# A fitted model's guesses

## CeNi₄Ir₁₄S₃₀ (C2/m)
ML-r²SCAN results
formation energy with spin-orbit coupling: -0.63 eV/atom